Task: estimate the ML-r2SCAN+rVV10 with HSE06 band edges result for the orthorhombic Mg2SiO4(101)/cubic Si(100) heterojunction.
Answer: VBO (Mg2SiO4 − Si) -3.69 eV

Q: What does ML-r2SCAN+rVV10 with HSE06 band edges give for the cubic Ar(100)/rhombohedral Ba3Nb2O8(01-15) heterojunction?
A: The VBO (Ar − Ba3Nb2O8) is -3.82 eV.

Q: What does ML-r2SCAN+rVV10 with HSE06 band edges give for the cubic CdSe(110)/cubic GaAs(111)A heterojunction, fit 2?
A: The VBO (CdSe − GaAs) is -0.82 eV.

Q: What does ML-r2SCAN+rVV10 with HSE06 band edges give for Fm-3m K2PtCl6(110) on Fm-3m MgO(100)?
A: The VBO (K2PtCl6 − MgO) is -1.35 eV.

Q: What does ML-r2SCAN+rVV10 with HSE06 band edges give for P42/mnm SnO2(110) on I-42d MgSiAs2(100)?
A: The VBO (SnO2 − MgSiAs2) is -2.80 eV.

Task: estimate the ML-r2SCAN+rVV10 with HSE06 band edges result for the rhombohedral Bi2Te3(0001)/cubic Y3Al5O12(100) heterojunction.
Answer: VBO (Bi2Te3 − Y3Al5O12) 2.55 eV

Q: What does ML-r2SCAN+rVV10 with HSE06 band edges give for the perovskite YScO3(001)/P-AuBr(001) heterojunction?
A: The VBO (YScO3 − AuBr) is -0.67 eV.

Task: estimate the ML-r2SCAN+rVV10 with HSE06 band edges result for P4mm BaTiO3(210) on F-43m BP(110).
Answer: VBO (BaTiO3 − BP) -2.40 eV